According to ML-r2SCAN, Cu7SiTc6Te2Pd2 [Cmmm, No. 65] has a visible light transmission (VLT) through a 10 nm film of 17 %.
At the ML-r2SCAN level, GaAl2N3(010) surface [Cc, No. 9] shows a predicted surface gap of 2.9 eV.
According to ML-r2SCAN, LaIr3Cu2 [Pcca, No. 54] has a largest local spin moment inside an integration sphere of 0.3 μ_B.
According to ML-r2SCAN, La3MgAl2 [Pmm2, No. 25] has an opaque-surface solar absorptance α_sol of 39 %.
According to ML-r2SCAN+rVV10, AsCu3O4 [P-1] has a magnetisation μ0M of 0.00 T.
At the ML-HSE06 level, beryllium ferrite [Pnma, No. 62] shows a predicted smallest valence-to-conduction band separation at the same k-point of 3.1 eV.
According to ML-r2SCAN, HfNi5Ga4 [P4/mmm, No. 123] has an interband part of Im ε(ω) at a photon energy of 0.75 eV of 25.
According to ML-r2SCAN, V_Rh^0 in Mn2NiRh5 [Pbam, No. 55] (Rh-rich chemical potentials) has a change in total magnetization of 0.5 μ_B.